Estimated by a model fitted to DFT

According to ML-predicted r2SCAN+rVV10, a Pd₇Se₂(001)/KSmS₂(101̄4) junction (remark: this method failed a lab check: work of separation) has a work of separation (WoS) of 1.02 J/m².

According to ML-predicted r2SCAN+rVV10, a Be(101̄1)/hexagonal MoTe₂(0001) junction (remark: this method failed a lab check: work of separation) has a work of separation (WoS) of 0.4 J/m².

According to ML-predicted r2SCAN+rVV10, Pm-3m CoGa(110) on P63/mmc Zn(0001) has a work of separation (WoS) of 2.09 J/m².

At the ML-predicted r2SCAN+rVV10 level, P-3m1 SrZn2As2(10-11) on P-3m1 CaMg2As2(10-11) shows a work of separation (WoS) of 1.27 J/m².

According to ML-predicted r2SCAN+rVV10, a V₂AlC(101̄0)/HoHg(100) junction has a work of separation (WoS) of 2.55 J/m².

At the ML-predicted r2SCAN+rVV10 level, a SrHCl(001)/Sr₃As₄(110) junction shows a work of separation (WoS) of 0.41 J/m².

At the ML-predicted r2SCAN+rVV10 level, Pbcn Mo2C(010) on Fm-3m Co(111) shows a work of separation (WoS) of 4.44 J/m².

According to ML-predicted r2SCAN+rVV10, RuAl(110) on Al2SiO5(001) (andalusite structure) (remark: this method failed a lab check: a work of adhesion's change between two substrates) has an interfacial cleavage energy of 1.19 J/m².

At the ML-predicted r2SCAN+rVV10 level, a TaSi₂(0001)/PaN(111) junction shows a work of separation (WoS) of 3.89 J/m².

According to ML-predicted r2SCAN+rVV10, Fm-3m HfN(100) on P212121 Rb2S5(001) (remark: this method failed a lab check: work of separation) has a work of separation (WoS) of 2.17 J/m².

At the ML-predicted r2SCAN+rVV10 level, a ZrRh₃(100)/Sr₃Ti₂O₇(001) junction (remark: this method failed a lab check: work of separation) shows a work of separation (WoS) of 2.25 J/m².

According to ML-predicted r2SCAN+rVV10, a FeNi₃(110)/RbHoS₂(101̄4) junction (remark: this method failed a lab check: work of separation) has a work of separation (WoS) of 1.56 J/m².

According to ML-predicted r2SCAN+rVV10, Fm-3m Rh2P(111) on I4/mmm In(101) has a work of separation (WoS) of 2.18 J/m².

According to ML-predicted r2SCAN+rVV10, an YB₂(101̄0)/Al₄C₃(0001) junction (remark: this method failed a lab check: work of separation) has a work of separation (WoS) of 3.66 J/m².

At the ML-predicted r2SCAN+rVV10 level, a t-HfO₂(100)/Ba₃MgNb₂O₉(112̄0) junction shows a work of separation (WoS) of 1.78 J/m².

According to ML-predicted r2SCAN+rVV10, a KPrTe₂(101̄4)/InSb(110) junction has a work of separation (WoS) of 0.42 J/m².